According to ML-r2SCAN meta-GGA, Ca3 Fe4 In4 N16 Sr9 (P-1, #2) has an estimated direct band gap of 1.07 eV.